# A fitted model's guesses for possibly hypothetical materials (not simulated directly)

ML-r2SCAN meta-GGA run on YIn3 on top of Si(110), with Er segregated at the interface finished: interfacial energy = 0.22 J/m2
an ML model of the study of adsorption in HSE06 (starting from r²SCAN+rVV10's structures) run on AuPd4V4 (301) (space group I4/mmm) finished: E_ad of H using HSE06 = -0.84 eV
ML-r2SCAN meta-GGA run on Ti10SnSb3 (space group C2/m) finished: unscreened plasma frequency = 1.59 eV
ML-r²SCAN+rVV10 run on film of Sr(001) on AlN(10−10) (remark: this method failed a lab check) finished: reversible work per unit area to separate the interface into two free surfaces = 1.36 J/m2